Estimated by a model fitted to DFT

The P-W pair (P$_{Zr}$–W$_{Hf}$) in ordered Hf$_{0.5}$Zr$_{0.5}$O$_{2}$ (space group Pc, no. 7) (an ordered alloy) was studied in estimated HSE06 (remark: shallow levels aren't counted), where its transition level (4+/3+) below E$_{c}$ equals 5.37 eV.